Properties predicted by machine learning for materials that may not exist (not simulated directly).

When a (0001) slab of erbium aluminum germanide (ErAl2Ge2) (No. 164) is calculated with ML-DFT-r2SCAN, the work function is 4.2 eV.
We ran ML-DFT-r2SCAN on a neutral N vacancy defect (VN) in radium cadmium nitride (Ra2CdN2) (No. 139) (N-rich) and found that its formation energy is 0.5 eV.